Estimates for ideal, clean interfaces

At the surrogate r²SCAN+rVV10 level, cubic K2Se(111) covered by cubic HfRu(110) (remark: this method failed a lab check: work of separation) shows an ideal work of separation (W_sep) of 0.79 J/m^2.

According to surrogate r²SCAN+rVV10, tetragonal Ba3SiO5(001) covered by rhombohedral NdAlO3(11-20) has an ideal work of separation (W_sep) of 1.14 J/m^2.

According to surrogate r²SCAN+rVV10, tetragonal PdHg(101) covered by hexagonal Pd2Ge(11-21) has an ideal work of separation (W_sep) of 2.51 J/m^2.

At the surrogate r²SCAN+rVV10 level, I4/mmm In(101) on P6/mmm SrAg5(10-10) shows an ideal work of separation (W_sep) of 1.46 J/m^2.

At the surrogate r²SCAN+rVV10 level, P63/mmc Mg(0001) on Pnma YScO3(100) (remark: this method failed a lab check: work of separation) shows an ideal work of separation (W_sep) of 1.08 J/m^2.

According to surrogate r²SCAN+rVV10, tetragonal Ir3Si(110) covered by cubic Ir(110) has an ideal work of separation (W_sep) of 5.34 J/m^2.

At the surrogate r²SCAN+rVV10 level, TiAl(101) on SiO2(0001) (quartz structure) (remark: this method failed a lab check: a work of adhesion's change between two substrates) shows a separation work of 0.29 J/m^2.

At the surrogate r²SCAN+rVV10 level, cubic Ni3Ge(110) covered by orthorhombic FeAl6(100) shows an ideal work of separation (W_sep) of 4.81 J/m^2.

At the surrogate r²SCAN+rVV10 level, R-3c GaF3(10-14) on F-43m SiGe(110) shows an ideal work of separation (W_sep) of 1.33 J/m^2.

According to surrogate r²SCAN+rVV10, hexagonal AlN(0001)A covered by trigonal TiS2(0001) has an ideal work of separation (W_sep) of 1.62 J/m^2.

According to surrogate r²SCAN+rVV10, cubic GaN(110) covered by monoclinic ZrS3(001) has an ideal work of separation (W_sep) of 0.34 J/m^2.

At the surrogate r²SCAN+rVV10 level, orthorhombic SrCaSn(001) covered by rhombohedral Al4C3(0001) shows an ideal work of separation (W_sep) of 0.78 J/m^2.

According to surrogate r²SCAN+rVV10, Heusler Co2MnGe(111) covered by cubic LaRh2(111) has an ideal work of separation (W_sep) of 3.35 J/m^2.

At the surrogate r²SCAN+rVV10 level, P63/mmc Ru(0001) on R-3m Sb(0001) shows an ideal work of separation (W_sep) of 1.93 J/m^2.

According to surrogate r²SCAN+rVV10, Fd-3m ZrW2(111) on Cmcm ScSi(010) has an ideal work of separation (W_sep) of 3.55 J/m^2.

At the surrogate r²SCAN+rVV10 level, Cmcm BaPdS2(110) on R-3m RbDyO2(10-14) shows an ideal work of separation (W_sep) of 0.56 J/m^2.

At the surrogate r²SCAN+rVV10 level, rhombohedral Ge4As2Te7(0001) covered by fcc Rh(111) (remark: this method failed a lab check: work of separation) shows an ideal work of separation (W_sep) of 1.95 J/m^2.

At the surrogate r²SCAN+rVV10 level, NaTl-type LiGa(100) covered by tetragonal Sn(100) shows an ideal work of separation (W_sep) of 1.14 J/m^2.

At the surrogate r²SCAN+rVV10 level, rhombohedral InF3(10-11) covered by rhombohedral CaPdF6(10-11) shows an ideal work of separation (W_sep) of 0.85 J/m^2.

According to surrogate r²SCAN+rVV10, monoclinic YTaO4(001) covered by hexagonal Hf5Si3(10-10) (remark: this method failed a lab check: work of separation) has an ideal work of separation (W_sep) of 2.24 J/m^2.

According to surrogate r²SCAN+rVV10, hcp Os(0001) covered by cubic SrHg(100) has an ideal work of separation (W_sep) of 2.52 J/m^2.

At the surrogate r²SCAN+rVV10 level, cubic CdTe(110) covered by PbFCl-type CaHBr(001) shows an ideal work of separation (W_sep) of 0.17 J/m^2.

According to surrogate r²SCAN+rVV10, tetragonal NbPd3(112) covered by bcc K(110) has an ideal work of separation (W_sep) of 1.26 J/m^2.

At the surrogate r²SCAN+rVV10 level, P-6m2 NbN(10-10) on Cmcm BaPd(111) shows an ideal work of separation (W_sep) of 1.76 J/m^2.